Machine-learning estimates, not calculations

formula & case & method & remark & ε(+2/+1) measured down from the conduction band edge [eV] \\
\hline
wurtzite GaN & 1NN complex of an interstitial Co atom with a single Sn atom replacing Ga & ML-predicted HSE06 & shallow levels aren't counted & 0.21 \\